# Surrogate-model predictions for possibly hypothetical materials

With an ML model of a dielectric-dependent hybrid + SOC, we obtain for the junction between β-Al0.75In0.25GaO3 and β-AlGaO3 (substrate: β-Al1.25Ga0.75O3(001)) (remark: this method failed a lab check) a hole barrier from the first layer into the second of 0.15 eV.
Calculations on the junction between NaTaO3 and BaSn0.5Ti0.5O3 (substrate: SrTiO3(001)) with an ML model of a dielectric-dependent hybrid + SOC (remark: this method failed a lab check) yield a hole barrier from the first layer into the second of -0.09 eV.
Calculations on the junction between Sr0.5Ca0.5SnO3 and SrSnO3 (substrate: KTaO3(001)) with an ML model of a dielectric-dependent hybrid + SOC (remark: this method failed a lab check) yield a hole barrier from the first layer into the second of -0.03 eV.
With an ML model of a dielectric-dependent hybrid + SOC, we obtain for AgTa0.25Nb0.75O3/Sr0.5Pb0.5Hf0.5Ti0.5O3 on La0.5Bi0.5Al0.5Sc0.5O3(001) (remark: this method failed a lab check) a hole barrier from the first layer into the second of -0.22 eV.
Calculations on the junction between β-(Al0.375Ga0.625)2O3 and β-Al1.5In0.25Ga0.25O3 (substrate: β-Al1.25Ga0.75O3(010)) with an ML model of a dielectric-dependent hybrid + SOC (remark: this method failed a lab check) yield a hole barrier from the first layer into the second of 0.21 eV.
Calculations on the junction between β-(Al0.375Ga0.625)2O3 and β-Al0.75In0.25GaO3 (substrate: β-Ga2O3(010)) with an ML model of a dielectric-dependent hybrid + SOC (remark: this method failed a lab check) yield a hole barrier from the first layer into the second of 0.00 eV.
Calculations on β-Al0.75Ga1.25O3/β-AlIn0.5Ga0.5O3 on β-Al1.5In0.25Ga0.25O3(010) with an ML model of a dielectric-dependent hybrid + SOC (remark: this method failed a lab check) yield a hole barrier from the first layer into the second of 0.02 eV.
Calculations on β-Ga2O3/β-AlIn0.25Ga0.75O3 on β-Al0.75Ga1.25O3(001) with an ML model of a dielectric-dependent hybrid + SOC (remark: this method failed a lab check) yield a hole barrier from the first layer into the second of 0.10 eV.
With an ML model of a dielectric-dependent hybrid + SOC, we obtain for the junction between CaSnO3 and LaAl0.75In0.25O3 (substrate: GdScO3(001)) (remark: this method failed a lab check) a hole barrier from the first layer into the second of -0.71 eV.
With an ML model of a dielectric-dependent hybrid + SOC, we obtain for the junction between Sr0.5Pb0.5SnO3 and PbTiO3 (substrate: KTaO3(001)) (remark: this method failed a lab check) a hole barrier from the first layer into the second of -0.56 eV.
With an ML model of a dielectric-dependent hybrid + SOC, we obtain for the junction between β-Al0.75In0.25GaO3 and β-Al0.75In0.5Ga0.75O3 (substrate: β-Al1.25Ga0.75O3(−201)) (remark: this method failed a lab check) a hole barrier from the first layer into the second of -0.27 eV.
With an ML model of a dielectric-dependent hybrid + SOC, we obtain for the junction between LaAl0.25Lu0.75O3 and CaZr0.25Sn0.75O3 (substrate: LaAl0.75Ga0.25O3(001)) (remark: this method failed a lab check) a hole barrier from the first layer into the second of 1.34 eV.
With an ML model of a dielectric-dependent hybrid + SOC, we obtain for the junction between KTa0.75Nb0.25O3 and BiAlO3 (substrate: SrTiO3(001)) (remark: this method failed a lab check) a hole barrier from the first layer into the second of -0.69 eV.
Calculations on the junction between BaSnO3 and SrHfO3 (substrate: SrTiO3(001)) with an ML model of a dielectric-dependent hybrid + SOC (remark: this method failed a lab check) yield a hole barrier from the first layer into the second of -0.25 eV.
With an ML model of a dielectric-dependent hybrid + SOC, we obtain for the junction between Sr0.5Pb0.5TiO3 and SrSn0.25Ti0.75O3 (substrate: SrTiO3(001)) (remark: this method failed a lab check) a hole barrier from the first layer into the second of 1.16 eV.
Calculations on the junction between β-Al0.5In0.25Ga1.25O3 and β-AlGaO3 (substrate: β-Al1.5Ga0.5O3(−201)) with an ML model of a dielectric-dependent hybrid + SOC (remark: this method failed a lab check) yield a hole barrier from the first layer into the second of 0.43 eV.